| crystal | symmetry | functional | rigidity modulus [GPa] |
|---|---|---|---|
| Cu₂ZrAl | P6₃/mmc | ML-r²SCAN | 74 |
| NaAu₃Mn | Pa3̄ | ML-r²SCAN | 25.5 |
| Ca₂Ga₈Au₅ | Pmm2 | ML-GGA-PBEsol | 24.4 |
| BaGaInSn₂ | Imm2 | ML-r²SCAN | 13.6 |
| RbAgSn₃ | I4mm | ML-r²SCAN+rVV10 | 17.2 |
| K₂Li₁₄Pb₃O₁₄ | Cmc2₁ | ML-r²SCAN | 40.8 |
| Ba₄RhCa | F4̄3m | ML-r²SCAN | 6.9 |
| Sr₂CoIr₂ | Immm | ML-r²SCAN | 36.2 |
| Ti₂Zr₄SiBr₁₂ | P1̄ | ML-r²SCAN+rVV10 | 16.1 |
| ZnBaTi₂O₆ | R3 | ML-r²SCAN | 54 |
| Mn4AlSn | Pmc21 | ML-r²SCAN | 49 |
| La₁₅Zr₅NiAg₆Bi₆ | P1 | ML-r²SCAN | 22.3 |